Approximate values: calculated results with some random noise added.

Approximate HSE06 puts the binding energy (positive if they attract) (Ti_Ga(+1) + v_Ga(-1) → Ti_Ga–v_Ga(0)) for a nearest-neighbor Ti_Ga–V_Ga pair in monoclinic Ga2O3 (remark: v_Ga can rearrange into a lower defect) at 1.04 eV.
The approximate HSE06 data give the binding energy (positive if they attract) (Ta_Hf(+1) + N_i(+1) → Ta_Hf–N_i(+2)) for Ta on Hf's site next to interstitial N in monoclinic HfO2 (P21/c) (remark: Ta_Hf–N_i can rearrange into a lower defect; N_i can rearrange into a lower defect) as -0.45 eV.
If approximate HSE06 is used for a nearest-neighbor As_Ga–B_Ga pair in zinc-blende GaAs (F-43m), the resulting binding energy (positive if they attract) (As_Ga(0) + B_Ga(0) → As_Ga–B_Ga(0)) is 0.4 eV.
The table lists the approximate HSE06 binding energy (positive if they attract) (N_S(0) + v_S(0) + h⁺ → N_S–v_S(+1)) for a nearest-neighbor N_S–V_S pair in molybdenite (MoS2) (P63/mmc) as about 1.3 eV.
For a nearest-neighbor Mg_Si–P_Si pair in β-Si3N4 (P63/m) (remark: some electrons of P_Si(-3) may be the host's own), the approximate HSE06 binding energy (positive if they attract) (Fermi level at the conduction band's bottom) is -1.8 eV.
In this work, the binding energy (positive if they attract) (P_Si(+1) + Si_N(-1) → P_Si–Si_N(0)) for a nearest-neighbor P_Si–Si_N pair in β-Si3N4 (remark: P_Si–Si_N(0) can rearrange into a lower defect; P_Si–Si_N can rearrange into a lower defect) at the approximate HSE06 level is 3.14 eV.
Property: binding energy (positive if they attract) (Fermi level at the host's own trapped hole's level); system: a nearest-neighbor S_O–W_Hf pair in m-HfO2 (remark: S_O–W_Hf(+8) may not be converged; the host may rearrange around S_O–W_Hf(+8); S_O(+8) may not be converged; a level of S_O–W_Hf may be missing); approximate HSE06 value: -3.00 eV.
With the approximate PBE0 functional, the binding energy (positive if they attract) (Be_Ga(-1) + Li_Ga(-2) → Be_Ga–Li_Ga(-3)) for a nearest-neighbor Be_Ga–Li_Ga pair in monoclinic Ga2O3 works out to -0.82 eV.
The approximate HSE06 result for the binding energy (positive if they attract) (C_Al(-2) + Ca_Al(-1) → C_Al–Ca_Al(-3)) of a nearest-neighbor C_Al–Ca_Al pair in α-Al2O3 (remark: the host may rearrange around C_Al(-2)) is about 0.12 eV.
Within the approximate HSE06 approximation, the binding energy (positive if they attract) (Fermi level at the conduction band's bottom) for a nearest-neighbor In_Ga–In_Ga pair in zinc-blende GaAs takes the value -0.36 eV.
Applied to a nearest-neighbor Mg_Si–V_Si pair in 4H-SiC (P63mc) (remark: Mg_Si–v_Si(-4) may not be converged; Mg_Si–v_Si can rearrange into a lower defect; v_Si can rearrange into a lower defect), approximate r2SCAN gives the binding energy (positive if they attract) (Mg_Si(-2) + v_Si(-2) → Mg_Si–v_Si(-4)) as about -1.6 eV.
If you need the binding energy (positive if they attract) (Hf_In(+1) + W_In(+1) → Hf_In–W_In(+2)) for a nearest-neighbor Hf_In–W_In pair in InGaZnO4 (P2/m, ordered alloy phase), approximate r2SCAN gives -0.33 eV.
We consider N on B's site next to interstitial H in h-BN (P63/mmc) (remark: the host may rearrange around N_B(-1)), for which the approximate HSE06 binding energy (positive if they attract) (N_B(-1) + H_i(-1) → N_B–H_i(-2)) is 1.90 eV.
In this work, the binding energy (positive if they attract) (P_Si(+1) + H_i(+1) → P_Si–H_i(+2)) for a nearest-neighbor P_Si–H_i pair in zircon-type HfSiO4 at the approximate r2SCAN level is about -0.35 eV.
Entry for a nearest-neighbor Sn_Ga–Ti_Ga pair in monoclinic Ga2O3: approximate r2SCAN binding energy (positive if they attract) (Sn_Ga(+1) + Ti_Ga(0) → Sn_Ga–Ti_Ga(+1)) = about 0.16 eV.
In this work, the binding energy (positive if they attract) (Be_Ga(-1) + F_O(+1) → Be_Ga–F_O(0)) for Be on Ga's site next to F on O's site in beta-Ga2O3 (C2/m) at the approximate HSE06 level is about 1.3 eV.
What does approximate PBE0 give for the binding energy (positive if they attract) (Ge_Al(+1) + Zr_Al(+1) → Ge_Al–Zr_Al(+2)) of Ge on Al's site next to Zr on Al's site in α-Al2O3 (R-3c)? -0.42 eV.
